# ML estimates for possibly hypothetical materials (not simulated directly)

Sr3Mn2Zn7Au4 (space group #12) was studied in ML-r²SCAN, where its mean ε2 over 800–2500 nm (interband only, no Drude term) equals 48.